Machine-learning estimates, not calculations

{"compound": "fcc Au (100)/orthorhombic PtGe2 (010)", "method": "ML-estimated r²SCAN+rVV10", "work of interfacial separation [J/m^2]": 2.32}
{"compound": "cubic SrF2 (111)/cubic GeTe (100)", "method": "ML-estimated r²SCAN+rVV10", "work of interfacial separation [J/m^2]": 0.23}
{"compound": "R-3m BaNiF6(11-20) on P63mc BeO(11-20)", "method": "ML-estimated r²SCAN+rVV10", "work of interfacial separation [J/m^2]": 0.54}
{"compound": "Pd (111)/TiO2 (001) (brookite structure)", "method": "ML-estimated r²SCAN+rVV10", "remark": "this method failed a lab check: a work of adhesion's change between two substrates", "work of separation (WoS) [J/m^2]": 1.16}
{"compound": "antifluorite Ir2P (111)/triclinic Bi4O7 (100)", "method": "ML-estimated r²SCAN+rVV10", "remark": "this method failed a lab check: work of separation", "work of interfacial separation [J/m^2]": 1.62}
{"compound": "δ-NbN (100)/tetragonal Ti5Te4 (100)", "method": "ML-estimated r²SCAN+rVV10", "work of interfacial separation [J/m^2]": 0.62}
{"compound": "hexagonal TaB2 (0001)/C15 HfMo2 (110)", "method": "ML-estimated r²SCAN+rVV10", "work of interfacial separation [J/m^2]": 4.93}
{"compound": "In(101) on MgF2(101) (rutile structure)", "method": "ML-estimated r²SCAN+rVV10", "remark": "this method failed a lab check: a work of adhesion's change between two substrates", "work of separation (WoS) [J/m^2]": 0.29}
{"compound": "cubic Mo3Ge (100)/fcc Pt (110)", "method": "ML-estimated r²SCAN+rVV10", "work of interfacial separation [J/m^2]": 5.43}
{"compound": "cubic FeRh (100)/cubic HoTe (100)", "method": "ML-estimated r²SCAN+rVV10", "work of interfacial separation [J/m^2]": 2.47}
{"compound": "cubic YPt3 (100)/orthorhombic NiSi (111)", "method": "ML-estimated r²SCAN+rVV10", "work of interfacial separation [J/m^2]": 4.26}
{"compound": "tetragonal Y2BiO2 (101)/tetragonal ZrSiSe (001)", "method": "ML-estimated r²SCAN+rVV10", "work of interfacial separation [J/m^2]": 0.79}
{"compound": "Re(0001) on Al2SiO5(001) (andalusite structure)", "method": "ML-estimated r²SCAN+rVV10", "remark": "this method failed a lab check: a work of adhesion's change between two substrates", "work of separation (WoS) [J/m^2]": 1.28}
{"compound": "hexagonal Pt2Si3 (0001)/tetragonal TeO2 (110)", "method": "ML-estimated r²SCAN+rVV10", "remark": "this method failed a lab check: work of separation", "work of interfacial separation [J/m^2]": 2.01}
{"compound": "L21 Co2FeAl (100)/orthorhombic FeB (001)", "method": "ML-estimated r²SCAN+rVV10", "work of interfacial separation [J/m^2]": 4.36}
{"compound": "tetragonal CrO2 (100)/monoclinic NbAs2 (001)", "method": "ML-estimated r²SCAN+rVV10", "work of interfacial separation [J/m^2]": 2.65}
{"compound": "cubic TaC (100)/tetragonal PaAs2 (001)", "method": "ML-estimated r²SCAN+rVV10", "work of interfacial separation [J/m^2]": 1.08}
{"compound": "monoclinic Nb2Se (001)/trigonal CaMg2N2 (10-11)", "method": "ML-estimated r²SCAN+rVV10", "remark": "this method failed a lab check: work of separation", "work of interfacial separation [J/m^2]": 1.41}
{"compound": "bcc W (110)/trirutile MgSb2O6 (100)", "method": "ML-estimated r²SCAN+rVV10", "remark": "this method failed a lab check: work of separation", "work of interfacial separation [J/m^2]": 3.72}
{"compound": "Au(001) on HfN(001) (rock salt structure)", "method": "ML-estimated r²SCAN+rVV10", "remark": "this method has passed no lab check, and failed one on pairs that react", "work of separation (WoS) [J/m^2]": 2.82}
{"compound": "chalcopyrite CuInTe2 (110)/tetragonal MnF2 (101)", "method": "ML-estimated r²SCAN+rVV10", "work of interfacial separation [J/m^2]": 0.35}
{"compound": "orthorhombic Pt2Ge3 (100)/SiC (110) (F-43m)", "method": "ML-estimated r²SCAN+rVV10", "remark": "this method failed a lab check: work of separation", "work of interfacial separation [J/m^2]": 2.62}
{"compound": "monoclinic Ir4Si5 (001)/orthorhombic TlF3 (010)", "method": "ML-estimated r²SCAN+rVV10", "remark": "this method failed a lab check: work of separation", "work of interfacial separation [J/m^2]": 3.52}
{"compound": "D03 LaMg3 (111)/monoclinic Ta2Te3 (20-1)", "method": "ML-estimated r²SCAN+rVV10", "work of interfacial separation [J/m^2]": 1.26}